BiOSe (I4/mmm) by ML-r2SCAN meta-GGA => ε_∞ 10.9
Ba2Nb5O9(001)/Cu3PSe4(110) by ML-r2SCAN+rVV10 with HSE06 band edges (remark: this method failed a lab check) => φ_Bn 0.26 eV